Estimates from a network trained on simulations for possibly hypothetical materials (not simulated directly):

1L-ZrSe3 contacted by HfSiS was studied in ML-r²SCAN+rVV10 with HSE06 band edges (remark: this method failed a lab check), where its electron injection barrier equals 0.37 eV.
LiSn(NH2)3 [P21/c] was studied in ML-r²SCAN+rVV10, where its formation energy from the elements equals -0.37 eV atom⁻¹.